Learned estimates of DFT results for materials that may not exist (not first-principles results):

When Ni5Sr(11-21) (P6/mmm) is calculated with ML-DFT (r2SCAN), the work function Φ is 3.5 eV.
We ran ML-hybrid DFT (HSE06) on Ni_Sr in strontium germanate (Pm-3m) (remark: further charges may be stable) and found that its (0/1+) charge transition level above the VBM is 0.2 eV.
We ran ML-DFT (r2SCAN) on Sn2Ni2MgY (P-3m1) and found that its rigidity modulus is 47 GPa.
We ran ML-RPBE on Ir2NiSc(111) (P4/mmm) and found that its specific surface energy is 1.8 J/m^2.
When Si0.84375Ge0.15625/Si0.5Ge0.5 on Si0.5Ge0.5(001) is calculated with ML-HSE06 + SOC (remark: this method failed a lab check), the valence band lineup (Si0.84375Ge0.15625 measured from Si0.5Ge0.5) is -0.2 eV.
When ordered Sn0.9375Si0.0625S2(01-18) (R-3m) is calculated with ML-r2SCAN+rVV10, the IP is 6.0 eV.
We ran ML-r2SCAN+rVV10 with HSE06 band edges on the TiN (100)–monolayer GaTe interface (remark: this method failed a lab check) and found that its Schottky barrier height for electrons is 0.2 eV.
When Ni3Sc on a-Al2O3, with 7 interfacial O atoms per nm² is calculated with ML-DFT (r2SCAN) (remark: a learned potential made the glass; this method failed a lab check), the eWF is 4.6 eV.